Values estimated by a neural network for real and hypothetical materials (not simulated directly):

Task: estimate the ML-DFT-r2SCAN result for Sr3TaO5 (P3).
Answer: predicted band gap 0.37 eV

Q: What does an ML model of a learned potential give for amorphous Si66Al19La15 oxynitride with 38% N?
A: The density is 3.44 g/cm³.